These calculated values have been blurred a little, so none is exact

Within approximate HSE06, Mg on Si's site next to Mg on Si's site in 4H-SiC (P63mc) (remark: Mg_Si–Mg_Si can rearrange into a lower defect) is found to have a binding energy (positive if they attract) (Mg_Si(-1) + Mg_Si(0) → Mg_Si–Mg_Si(-1)) of -0.56 eV. Within approximate HSE06, La on Hf's site next to N on O's site in monoclinic HfO2 (P21/c) (remark: the host may rearrange around La_Hf–N_O(+3)) is found to have a binding energy (positive if they attract) (La_Hf(-1) + N_O(+4) → La_Hf–N_O(+3)) of 1.23 eV. Within approximate HSE06, a boron–vacancy defect pair (B(Ga)–Va(Ga)) in alpha-GaN (remark: B_Ga–v_Ga can rearrange into a lower defect) is found to have a binding energy (positive if they attract) (B_Ga(0) + v_Ga(-2) → B_Ga–v_Ga(-2)) of 0.46 eV.